ML-DFT (r2SCAN) predicts that rhombohedral Y2Mg5Cd2P6O25 (R3m) has a modulus of rigidity of 60 GPa.

ML-r2SCAN+rVV10 gives Hg2CdS3 (P1) an estimated E_gap of 0.6 eV.

ML-hybrid DFT (HSE06) predicts that interstitial Sr in Sr3Y2UP6 (C2/m) (remark: further charges may be stable) has a (0/+) charge transition level above the VBM of 1.3 eV.

ML-DFT (r2SCAN) predicts that NbNi3 on 3C-SiC(001) has an interface energy E_int of 1.4 J m-2.

ML-DFT (r2SCAN) predicts that Th2C2Bi (C2/c) (remark: without LO-TO splitting) has a top zone-centre optical mode of 844 cm⁻¹.

ML-DFT (r2SCAN) gives tetragonal Rb2PdBr2F4 (I4/mmm) a hole mass of 1.9 m0.

ML-r2SCAN with HSE06's shift predicts that amorphous Ti0.32Ta0.27Zr0.25Hf0.16O2.135 (remark: a learned potential made the glass; this method failed a lab check) has an estimated optical gap E_opt from Tauc extrapolation of 4.3 eV.

ML-r2SCAN+rVV10 with HSE06 band edges predicts that K2PdCl4 (100) (P4/mmm)/BaSnO3 (110) (Pm-3m), lattice match 3 has a hole barrier from K2PdCl4 into BaSnO3 of 0.9 eV.

ML-HSE06 on a learned potential's paths predicts that Zn migration by the interstitial mechanism in ZnGeN2 (I-42d) (charge: 2, path: the easiest) has an E_mig of 0.5 eV.

ML-DFT (r2SCAN) predicts that the (021) face of orthorhombic Y2Cu3Si (Fmmm) has a workfunction of 3.5 eV.

ML-r2SCAN+rVV10 gives amorphous Ge48Si32S20 (remark: a learned potential made the glass) a formation energy per atom (E_form) of 0.0 eV atom⁻¹.

ML-hybrid DFT (HSE06) predicts that monoclinic Ba8SrPt4 (C2/m) has an estimated E_gap of 0.0 eV.

ML-hybrid DFT (HSE06) gives triclinic K4Li4Zr8Se15S5 (P1) an estimated E_gap of 1.7 eV.

ML-hybrid DFT (HSE06) gives trigonal Mg9Te12(OH)2S24Br16 (P3) an estimated E_gap of 2.4 eV.

ML-r2SCAN+rVV10 with HSE06 band edges predicts that the 1L-BiOI/Ni (111) interface (remark: this method failed a lab check) has an n-type barrier height of -0.6 eV.

ML-DFT (r2SCAN) gives H solute in Ni at 450 K a free energy change per solute atom on segregation from the bulk to grain boundaries of -0.3 eV.